Properties predicted by machine learning for known or invented materials (not first-principles results)

crystal, theory, remark, work of separation [J/m²]
cubic Ca(111) deposited on tetragonal Ba2CaWO6(001), ML-r²SCAN+rVV10, this method failed a lab check, 1.76
Fm-3m Cu(110) on P212121 BeO2H2(011), ML-r²SCAN+rVV10, this method failed a lab check, 0.56